Estimated by a model fitted to DFT

When S occupying one O site in the first coordination shell of one Zr atom in place of a host Zn atom in wurtzite ZnO (P63mc) is calculated with ML-predicted HSE06, the binding energy (positive if they attract) (between neutral defects) is -0.23 eV.